These calculated values have been blurred a little, so none is exact

{"compound": "Y3Al5O12", "space_group": "Ia-3d", "system": "N migration by the interstitial mechanism, garnet, charge -1", "method": "approximate r2SCAN meta-GGA", "energy barrier for migration along [1 1 -1] [eV]": 0.67}
{"compound": "zinc-blende gallium(III) antimonide", "system": "migration of the Hf_Ga–V_Ga pair, q = -2", "method": "approximate HSE06 hybrid DFT", "remark": "At the lowest form or the saddle a carrier is only weakly bound, and spreads over much of the supercell", "migration barrier for 3D percolation [eV]": 2.45}
{"compound": "ZrSiO4", "space_group": "I41/amd", "system": "Mn migration by the interstitial mechanism, zircon-type, charge 0, unpaired electrons: 3", "method": "approximate r2SCAN meta-GGA", "energy barrier for migration along [0 0 1] [eV]": 0.53}
{"compound": "AlN", "space_group": "P63mc", "system": "Ru migration by the interstitial mechanism, wurtzite, charge +1, unpaired electrons: 1", "method": "approximate r2SCAN meta-GGA", "remark": "r2SCAN's barrier changed by +0.38 eV from the smaller supercell to the larger, so it may not be converged in the cell's size; The lowest form's or the saddle's largest moves, in the smaller cell and then in HSE06, add up to over 0.8 Å, so HSE06's value is less sure", "E_mig within the (0 0 1) plane [eV]": 1.57}
{"compound": "zinc-blende boron nitride", "system": "La diffusing interstitially, q = +3", "method": "approximate HSE06 hybrid DFT", "remark": "In r2SCAN a form with the displaced host atom further from the guest, or the host further rearranged, lies up to 1.0 eV below the lowest compact form", "migration barrier for 3D percolation [eV]": 4.68}
{"compound": "zinc-blende gallium(III) arsenide", "system": "Mo diffusing interstitially, q = +2, unpaired electrons: 2", "method": "approximate r2SCAN meta-GGA", "remark": "If the spin changes on the way, to 4 unpaired electrons, the barrier in r2SCAN could be as low as 1.17 eV; If the spin changes on the way, to 4 unpaired electrons, the barrier in HSE06 could be as low as 1.20 eV", "migration barrier for 3D percolation [eV]": 1.61}
{"compound": "zinc-blende indium(III) phosphide", "system": "Na diffusing interstitially, q = +1", "method": "approximate HSE06 hybrid DFT", "migration barrier for 3D percolation [eV]": 0.75}
{"compound": "GeO2", "space_group": "P3121", "system": "Ar migration by the interstitial mechanism, α-quartz, charge 0", "method": "approximate HSE06 hybrid DFT", "energy barrier for migration along [0 0 1] [eV]": 0.07}
{"compound": "Ge", "space_group": "Fd-3m", "system": "C migration by the vacancy mechanism, diamond-cubic, on Ge's site, paired with a vacancy of Ge, charge 0", "method": "approximate HSE06 hybrid DFT", "remark": "The final single points moved r2SCAN's barrier by -0.16 eV, so it depends on the k-points, or on which electronic state a run finds; At the lowest form or the saddle a carrier is only weakly bound, and spreads over much of the supercell", "migration barrier for 3D percolation [eV]": 1.97}
{"compound": "zinc-blende cadmium(II) telluride", "system": "B diffusing interstitially, q = +1", "method": "approximate HSE06 hybrid DFT", "migration barrier for 3D percolation [eV]": 1.29}
{"compound": "ordered ferroelectric hafnium zirconate", "system": "Pt diffusing interstitially, q = 0", "method": "approximate r2SCAN meta-GGA", "energy barrier for migration along [1 0 0] [eV]": 1.28}
{"compound": "bulk 2H-molybdenum(IV) sulfide", "system": "Zr diffusing interstitially, q = +2, unpaired electrons: 2", "method": "approximate HSE06 hybrid DFT", "remark": "r2SCAN's barrier changed by -0.22 eV from the smaller supercell to the larger, so it may not be converged in the cell's size; The lowest form's or the saddle's largest moves, in the smaller cell and then in HSE06, add up to over 0.8 Å, so HSE06's value is less sure", "E_mig within the (0 0 1) plane [eV]": 1.04}
{"compound": "tetragonal strontium titanium oxide", "system": "Zr diffusing interstitially, q = +4", "method": "approximate r2SCAN meta-GGA", "migration barrier for 3D percolation [eV]": 2.46}
{"compound": "YOF", "space_group": "R-3m", "system": "vanadium migration by the interstitial mechanism, rhombohedral, charge +2, unpaired electrons: 3", "method": "approximate r2SCAN meta-GGA", "remark": "r2SCAN's barrier changed by +0.32 eV from the smaller supercell to the larger, so it may not be converged in the cell's size; In r2SCAN the search met a form with two or more host atoms on other elements' sites, 3.3 eV under the path's top", "migration barrier for 3D percolation [eV]": 3.7}
{"compound": "bixbyite indium sesquioxide", "system": "Ti diffusing interstitially, q = +4", "method": "approximate HSE06 hybrid DFT", "remark": "In r2SCAN a form with the displaced host atom further from the guest, or the host further rearranged, lies up to 0.2 eV below the lowest compact form", "migration barrier for 3D percolation [eV]": 1.57}